ML estimates for possibly hypothetical materials (not calculations).

We ran ML-HSE06 on a learned potential's paths on magnesium vacancy migration in Cu2InMg2LiSe5 (I-42m) (ion charge: 2, path: the easiest) and found that its E_mig is 0.9 eV.

When amorphous Al0.67Si0.19Bi0.14Ox is calculated with ML-r2SCAN+rVV10 (remark: a learned potential made the glass), the E is 112 GPa.